Estimates, from a fitted model

For each compound: ML-estimated highest Raman-active frequency [cm-1]; ML-estimated volume per atom [Å³]; ML-estimated Young's modulus [GPa]; ML-estimated incompressibility [GPa]; ML-estimated fusion temperature [K]
In0.1Fe1.9O3: 670 10.32 201 200 1700
Pr4As3: 200 26.7 92 75 2000
TeS2 (tellurium disulfide): 380 26.2 30.1 16 570
P2CO7: 1700 12.41 66 36 760
Na2Co(WO4)2: 920 12.00 101 90 1300
CrCoO3: 680 9.87 196 170 1600
C2Cs2Ni: 1800 28.0 32.2 27 1000
Si3(PrO3)4: 970 13.06 155 130 2000